Machine-learning estimates, not calculations

polar orthorhombic HfO2, B_Hf substitutional defect with the Mg-on-Hf substitution as its nearest neighbour | surrogate HSE06 | fixed-charge binding energy (q = +1): 1.68 eV
diamond cubic silicon, H interstitial adjacent to the vanadium interstitial | estimated HSE06 | association energy (Fermi level at the valence band maximum, isolated defects minus complex): 0.48 eV
4H-SiC, N replacing a C atom beside Al substituting for Si | ML-estimated HSE06 | binding energy (positive if they attract) (Al_Si(-1) + N_C(+1) → Al_Si–N_C(0)): 0.96 eV